MoSeS (P6̄m2, no. 187), H at an interstitial site / ML-r2SCAN+rVV10 with HSE06 band edges (remark: further charges may be stable) / (+1/0) CTL above the VBM: 0.94 eV
Sr₃Mg₂Sc₄GaO₃ (R3̄m, no. 166) / ML-r²SCAN / estimated energy gap: 0.00 eV
Hf7Si8 (P-1), (1-20) surface / ML-r²SCAN / surface energy per unit area: 1.59 J m-2
HgSe (P3121) / ML-HSEsol / electronic dielectric constant: 9.4
La₂TiSi₃Ge₆ (P4mm, no. 99) / ML-r²SCAN / estimated energy gap: 0.00 eV
Pm-3m HoRh(110) on R-3c Al2O3(11-23), fit 2 / ML-r2SCAN+rVV10 (remark: this method failed a lab check) / work of separation (WoS): 2.27 J m-2
Fe₂Co₄GaBe (P4/mmm, no. 123), (100) surface / ML-r²SCAN / surface energy per unit area: 2.44 J m-2
Rh(111)/MgO(001) interface / ML-r2SCAN+rVV10 (remark: this method failed a lab check) / interfacial cleavage energy: 0.99 J m-2